Estimates, from a fitted model

ML-estimated band gap [electron volts]
Ba3Lu6Mn5Zn6O26 is 2.11
RbPr2Ge2O11Cl is 5.26
K6CoSe14 is 1.49
CdSe0.74S0.26 is 1.86
CaCu2P2O8 (P-1, triclinic) is 2.88
Cu2ZnSn0.45Ge0.55S4 is 1.80
MoS0.98Se1.02 is 1.65
LuSc(GaO3)2 is 4.81
In2Se1.12Te1.88 is 1.17
Zn3Se3O10 is 4.75
ZnCu2GeS0.6Se3.4 is 1.51
Na0.85H0.15N3 is 5.01
Li2KBiCl6 (Fm-3m, cubic) is 3.43
MnTe0.9Se0.1 is 1.74
NdSeBO2 (Cmc21, orthorhombic) is 3.26
Cu2CdGeS3.36Se0.64 is 1.88
La10S14O is 2.81
Gd2FeAsO6 is 1.85
Ce3MnInS7 is 1.91
Lu(InSe2)3 is 1.35
AgRhS2 is 1.09
NiAg2GeO4 is 2.08
ScBiSb2S4Cl4 is 1.80
Cu0.5GePb1.75S3.8Te0.2 is 1.49
HCr(SO3)2 is 3.17
KRbI3 is 3.31
Lu1.6Al0.4Ru2O7 is 0.54
Cs3PrF6 is 8.53
CsHgSbS3 is 2.30
BaHfN0.5P1.5 is 0.82
CsK3Sn (Pm-3m) is 1.08
CsNa0.5Ag0.5S (P4/nmm, tetragonal) is 2.75